Surrogate-model predictions

Q: What does ML-HSE06 give for Ti on the Si sublattice adjacent to the Mn_i defect in 4H-SiC (remark: shallow levels aren't counted)?
A: The E(+2/+1) − E_VBM is 1.01 eV.

Task: estimate the ML-predicted HSE06 result for Fe on Hf's site next to La on Hf's site in ferroelectric orthorhombic HfO2 (remark: shallow levels aren't counted).
Answer: (-2/-3) level measured from the valence band maximum 3.59 eV

Q: What does estimated HSE06 give for a complex of a Li atom occupying a B site and Sn on the B site in h-BN (remark: shallow levels aren't counted)?
A: The 0/-1 charge-state transition energy above the VBM is 2.04 eV.

Q: What does ML-HSE06 give for N substituting for Si directly beside a single Be interstitial in zinc-blende SiGe (F-43m) (an ordered alloy) (remark: shallow levels aren't counted)?
A: The 0/-1 level relative to the VBM is 0.79 eV.

Q: What does estimated HSE06 give for a N_i interstitial beside As in place of one Al atom in wurtzite AlN (P63mc) (remark: shallow levels aren't counted)?
A: The E(+2/+1) − E_VBM is 0.88 eV.

Q: What does surrogate HSE06 give for Si on B's site next to Zr on B's site in zinc-blende BAs (remark: shallow levels aren't counted)?
A: The energy of the +1/0 transition above the valence band top is 1.77 eV.

Task: estimate the surrogate HSE06 result for a V_O vacancy paired with a nitrogen atom at an interstitial site in α-quartz SiO2 (remark: shallow levels aren't counted).
Answer: ε(+2/+1) above the valence band maximum 0.45 eV

Task: estimate the estimated HSE06 result for a nearest-neighbor pair of substitutional N on the S sublattice and K substituting for Mo in 2H-MoS2 (P63/mmc) (remark: shallow levels aren't counted).
Answer: transition level above valence band (-2/-3) 1.23 eV